Predictions of a model fitted to DFT for possibly hypothetical materials:

We ran ML-DFT (r2SCAN) on Sc6Ta6FeRh3 in I4/mmm and found that its T_D is 303 K.
When Sc8Zn4SnGe3 in Pmmm is calculated with ML-DFT (r2SCAN), the T_D is 376 K.